Estimated by a model fitted to DFT

Within ML-predicted r2SCAN+rVV10, Fd-3m Fe3O4(110) on R-3m LiPb(11-20) is found to have a work of separation of 1.33 J/m².
Fm-3m Ni(111) on I4/mmm Ba2ZrS4(001) was studied in ML-predicted r2SCAN+rVV10 (remark: this method failed a lab check: work of separation), where its work of separation equals 1.37 J/m².
Within ML-predicted r2SCAN+rVV10, CaO(100) [Fm3̄m] covered by K₂HgO₂(001) [I4/mmm] is found to have a work of separation of 0.32 J/m².
Within ML-predicted r2SCAN+rVV10, ZnSe(100) [F4̄3m] covered by YPd₃(100) [Pm3̄m] (remark: this method failed a lab check: work of separation) is found to have a work of separation of 1.66 J/m².
the interface between Al(111) and Y₂Si₂O₇(110) (thortveitite structure) was studied in ML-predicted r2SCAN+rVV10 (remark: this method failed a lab check: a work of adhesion's change between two substrates), where its work of separation equals 1 J/m².
Within ML-predicted r2SCAN+rVV10, PdAs₂(100) [Pa3̄] covered by Fe₃O₄(100) [Fd3̄m] is found to have a work of separation of 1.78 J/m².
Cmce CoGe2(110) on I4/mmm XeF2(101) was studied in ML-predicted r2SCAN+rVV10 (remark: this method failed a lab check: work of separation), where its work of separation equals 2.28 J/m².
Within ML-predicted r2SCAN+rVV10, PbS(100) [Fm3̄m] covered by CdSe(110) [F4̄3m] is found to have a work of separation of 0.53 J/m².
the interface between Al(001) and ZnF₂(100) (rutile structure) was studied in ML-predicted r2SCAN+rVV10 (remark: this method has passed no lab check, and failed one on pairs that react), where its work of separation equals 1.18 J/m².
Within ML-predicted r2SCAN+rVV10, ZrSi₂(021) [Cmcm] covered by TaSb₂(001) [C2/m] is found to have a work of separation of 2.64 J/m².
Within ML-predicted r2SCAN+rVV10, the interface between Au(001) and Sn-terminated Zr₂SnC(0001) (211 MAX structure) (remark: this method has passed no lab check, and failed one on pairs that react) is found to have a work of separation of 2.35 J/m².
ZnS(110) [F4̄3m] covered by V(100) [Im3̄m] was studied in ML-predicted r2SCAN+rVV10 (remark: this method failed a lab check: work of separation), where its work of separation equals 2.38 J/m².
Within ML-predicted r2SCAN+rVV10, Ar(110) [Fm3̄m] covered by Nb₃B₂(100) [P4/mbm] (remark: this method failed a lab check: work of separation) is found to have a work of separation of 0.17 J/m².
Within ML-predicted r2SCAN+rVV10, Be(0001) [P6₃/mmc] covered by Ti₂C(100) [Fd3̄m] is found to have a work of separation of 3.02 J/m².
Within ML-predicted r2SCAN+rVV10, P6/mmm SrAg5(0001) on Pnma GeS(100) (remark: this method failed a lab check: work of separation) is found to have a work of separation of 0.88 J/m².
Th(100) [Fm3̄m] covered by W(111) [Pm3̄n] was studied in ML-predicted r2SCAN+rVV10, where its work of separation equals 4.17 J/m².